Output of a DFT surrogate for possibly hypothetical materials (not first-principles results):

Formula  Space group  Functional  Conduction spin splitting [meV]
C$_6$H$_2$O$_2$Cl$_4$  P2$_1$/c  ML-r2SCAN+SOC  0.0
Li$_2$Ti(OH)$_6$  P-3  ML-r2SCAN+SOC  0.0
Ga$_6$SiBi$_3$Te$_{12}$Se  P2$_1$  ML-r2SCAN+SOC  72.9
CaSi(BO3)2  R-3  ML-r2SCAN+SOC  0.0
TiAg$_2$HgP$_4$S$_{10}$  Pmn2$_1$  ML-r2SCAN+SOC  0.4
C$_5$H$_5$CdO$_4$  P2$_1$  ML-r2SCAN+SOC  0.1
Ge$_2$C$_8$Br$_{10}$N$_3$O$_4$F$_5$  C2  ML-r2SCAN+SOC  0.3
C$_3$H$_6$SiN$_3$S$_2$  C2/c  ML-r2SCAN+SOC  0.0
C$_7$H$_{14}$BrNO  P-1  ML-r2SCAN+SOC  0.0
Ag$_2$PoS$_3$  Cc  ML-r2SCAN+SOC  136.7
CuSBr$_8$  P-1  ML-r2SCAN+SOC  0.0
ZnCF  C2/m  ML-r2SCAN+SOC  0.0
RaCaBr$_4$  R-3m  ML-r2SCAN+SOC  0.0
Na2NiVF7  Imma  ML-r2SCAN+SOC  0.0
BaGeS  P3m1  ML-r2SCAN+SOC  2.1
K$_2$HTeMoO$_5$F$_3$  P2$_1$/c  ML-r2SCAN+SOC  0.0